# Estimates from a network trained on simulations for known or invented materials

## K2LiSbWS8 (C2), Ba on K's site
ML-HSE06 hybrid DFT results
remark: further charges may be stable
acceptor level (-1/0) above Ev: 2.34 eV